Compound & Symmetry & System & Functional & Result \\
\hline
BaSrGa2Ni20 & Pmmm & - & ML-DFT-r2SCAN & estimated band-gap energy (incl. SOC) 0.00 eV \\
Ca4Pd2ZrIn & R-3m & - & ML-DFT-r2SCAN & Q_LSP (−ε′/ε″) at 633 nm 0.56 \\
RhTaGe & Pnma & (001) face & ML-DFT-r2SCAN & mean in-plane tensile surface stress 3.27 N/m \\
KCeP4O12 & R3 & T/K = 300 & ML-r2SCAN+U & lattice contribution to the thermal conductivity with 100 nm grains 0.99 W m⁻¹ K⁻¹ \\
BaPbZn2O2S2 & P3m1 & - & ML-DFT-r2SCAN & estimated minimum vertical band gap in the presence of SOC 2.62 eV \\
BaTc2 & Cmme & - & ML-DFT-r2SCAN & intensity reflection coefficient at 550 nm 52.6 % \\
La8Ni7Sb4Ir & P6_3mc & - & ML-DFT-r2SCAN & vibrational contribution to the free energy at 50 K 19.6 meV per atom \\
Ta3Cr3C & Fd-3m & - & ML-DFT-r2SCAN & mean imaginary dielectric constant ε₂ due to interband transitions at wavelengths of 800 to 2500 nm 51.2 \\
BaRa8Sr7Mg8W8O48 & C2/c & - & ML-DFT-r2SCAN & bulk/shear modulus ratio 1.74 \\
ThTiAlO6 & P4_2nm & - & ML-r2SCAN+U and HSE06 & highest longitudinal piezoelectric charge constant d 3.9 pC/N \\
Sr3YS4 & Cmmm & - & ML-r2SCAN+rVV10 & θ_Debye 365 K \\
AgCrS2 & R3m & - & ML-r2SCAN+rVV10 shifted to the HSE06 gap & RI at 589 nm (along c) 3.42 \\
Sr3Co2Ga2Si4 & Immm & - & ML-DFT-r2SCAN & total DOS at the Fermi energy calculated with SOC 0.412 per eV per atom \\
Sc2AgSr9 & P4/mmm & - & ML-DFT-r2SCAN & √⟨v_F²⟩ 2.37 ×10⁵ m/s \\
Ca8H16C8O13 & P-1 & - & ML-r2SCAN shifted to the HSE06 gap & optical birefringence at 589 nm 0.051 \\
Rb3La2AcSe6 & C2/m & - & ML-r2SCAN+rVV10 shifted to the HSE06 gap & estimated E_onset − Eg 0.276 eV \\
Fm-3m Pd (111) grown on Pm-3m VIr3 (100) & - & - & ML-r2SCAN+rVV10 & shortest film–substrate distance 2.61 angstrom \\
YbGa4 & Imma & - & ML-DFT-r2SCAN & daylight transmission at 10 nm thickness 11.4 % \\
Ni (111)/B-terminated aluminium diboride-type VB2 (0001) stack & - & - & ML-r2SCAN+rVV10 & equilibrium interface separation deq 1.74 angstrom \\
Y3Cu4Al2 & Amm2 & - & ML-DFT-r2SCAN & hyperbolic bandwidth 0.000 eV \\
K2Pt(IO3)6 & R-3 & - & ML-DFT-r2SCAN & αe 8.4 \\
Pnma TiSi (210) grown on Pnma LaScO3 (100) & - & - & ML-r2SCAN+rVV10 & interface dipole potential 1.40 eV \\
Ca2NiGe3 & Fmmm & - & ML-DFT-r2SCAN & θ_Debye 368 K \\
K10Be4W2O15 & C2 & - & ML-r2SCAN+U & stiffness matrix element C44 20.7 GPa \\